Properties predicted by machine learning for possibly hypothetical materials:

ML-DFT-HSE06 run on SnY2S4 [No. 62] finished: predicted bandgap energy = 2.28 eV
ML-DFT-r2SCAN run on Al2O3–BaTi interface (remark: a learned potential made the glass; this method failed a lab check) finished: effective work function of the metal on the dielectric = 3.24 eV
ML-DFT-HSE06 run on amorphous Se-Ge-As-Te (23 at.% Ge, 18 at.% As and 17 at.% Te, balance Se) (remark: a learned potential made the glass) finished: predicted band gap Eg excluding band-tail states = 1.82 eV
ML-r2SCAN+rVV10 with HSE06 band edges run on tetragonal CuAu(101) on an orthorhombic GeSe(100) substrate (remark: this method failed a lab check) finished: electron injection barrier = 0.67 eV
ML-DFT-r2SCAN run on RhGe/F-terminated diamond(001) stack finished: interface energy per unit area = -2.70 J/m²
ML-HSE06 + SOC run on junction between GaAs0.5625P0.3125Sb0.125 and In0.0625Al0.875Ga0.0625As0.8125Sb0.1875 grown on GaAs(001) (remark: this method failed a lab check) finished: VBO (GaAs0.5625P0.3125Sb0.125 − In0.0625Al0.875Ga0.0625As0.8125Sb0.1875) = 0.19 eV
ML-r2SCAN with HSE06 band edges run on Ca3Si2As4 [No. 14], S substituting for As (S_As) (remark: further charges may be stable) finished: (+/0) level relative to the valence band maximum = 1.42 eV
an ML model of a dielectric-dependent hybrid + SOC run on junction between BaHf0.5Ti0.5O3 and KNbO3 grown on CaHfO3(001) (remark: this method failed a lab check) finished: CBO (KNbO3 − BaHf0.5Ti0.5O3) = -1.24 eV
ML-r2SCAN and r2SCAN+rVV10 run on PbK6Se4 [No. 36] finished: optical permittivity ε_opt = 4.02
ML-r2SCAN+U run on Mn3Fe2SnP6O24 [No. 1] (remark: without LO-TO splitting) finished: ω_max(Γ) = 1210 cm⁻¹
ML-DFT-HSE06 run on Ac2NdCl6F3 [I4/m] (remark: 4f levels left out) finished: predicted bandgap energy = 6.44 eV
ML-DFT-r2SCAN run on HfRh6Ge3Zn [P-6m2] finished: ωp = 3.12 eV